Provenance: each value below was estimated by a machine-learned model emulating the named method, and none was calculated or measured. Some random noise has been added.

With the ML-DFT (r2SCAN) functional, the bulk-to-interface segregation energy for Ag at an interstitial site at the interface of a-Hf0.9Si0.1O1.45N0.36 on SiGe(001) (remark: an idealized interface; a learned potential made the glass) works out to -2.1 eV.
Entry for one F atom in an interstitial position at the Si(110) face beneath a layer of TaB2 (remark: an idealized interface): ML-DFT (r2SCAN) segregation energy = -1.9 eV.
The value we adopt for the ML-hybrid DFT (HSE06) binding energy (positive if they attract) (between neutral defects) of the Co–Ta complex (Co$_{Sn}$–Ta$_{i}$) in rutile tin dioxide (No. 136) is 4.7 eV.
We report the ML-hybrid DFT (HSE06) Eb for neutral defects (positive if bound) for the Sb-Pd pair (Sb_N–Pd_Ga) in wurtzite gallium nitride (P63mc, No. 186) as about 2.83 eV.
The binding energy (positive if they attract) (between neutral defects) that ML-hybrid DFT (HSE06) assigns to a H–Sc defect pair (H_Si–Sc_i) in Si is about 2.9 eV.
The segregation energy per dopant atom obtained with ML-DFT (r2SCAN) for the Pd interstitial placed at the IrGe (MnP type)-on-Si(111) interface (remark: an idealized interface) is -1.54 eV.
When the vacancy-centred GaAs3V cluster in diamond-cubic Ge (Fd-3m) is treated with ML-hybrid DFT (HSE06), the total complex binding energy (summed formation energies of the neutral constituents minus that of the neutral cluster) is 5.2 eV.
Within the ML-hybrid DFT (HSE06) approximation, the complex binding energy (neutral pair from neutral constituents, isolated defects minus complex) for a defect pair of the Sc interstitial and N on the P site (Scᵢ–N_P) in ZB InP takes the value 0.61 eV.
Q: What is the ML-DFT (r2SCAN) relaxed work of adhesion for a film of Rh(001) on HfO2(-111) (baddeleyite structure) with Si at a dose of 6.9e14 cm^-2 at the interface (remark: not checked against measurements)? A: 1.0 J/m2.
